Estimates for ideal, clean interfaces

ML-predicted r2SCAN+rVV10 predicts that RuB2(100)/WS2(0001) (remark: this method failed a lab check: work of separation) has a work of separation of 0.7 J/m². ML-predicted r2SCAN+rVV10 predicts that TiSi(001)/LaMg3(100) has a work of separation of 2 J/m². ML-predicted r2SCAN+rVV10 predicts that Ir(001) on a NaTaO3(010) (orthorhombic perovskite type) substrate (remark: this method failed a lab check: a work of adhesion's change between two substrates) has a work of separation of 1 J/m². ML-predicted r2SCAN+rVV10 predicts that Hf(10-11)/Cu2GeTe3(121) has a work of separation of 2.9 J/m². ML-predicted r2SCAN+rVV10 gives R-3c Ga2O3(10-11) on R-3 BaSnF6(01-12) a work of separation of 1 J/m². ML-predicted r2SCAN+rVV10 gives IrSi(010)/Li2S(110) (remark: this method failed a lab check: work of separation) a work of separation of 1 J/m². ML-predicted r2SCAN+rVV10 gives TaAs2(20-1)/LaPb3(100) a work of separation of 1.9 J/m². ML-predicted r2SCAN+rVV10 gives Pd3S(110)/TaB2(10-11) a work of separation of 2.6 J/m². ML-predicted r2SCAN+rVV10 gives HoMg(100)/Ir3Si(001) a work of separation of 4.7 J/m². ML-predicted r2SCAN+rVV10 gives NiF2(100)/CaO2(001) a work of separation of 0.6 J/m². ML-predicted r2SCAN+rVV10 predicts that P63/mmc Re(10-11) on P4/mbm Nb3Si2(100) has a work of separation of 4.8 J/m². ML-predicted r2SCAN+rVV10 predicts that VNi3(001)/V3Sn(100) has a work of separation of 4.7 J/m².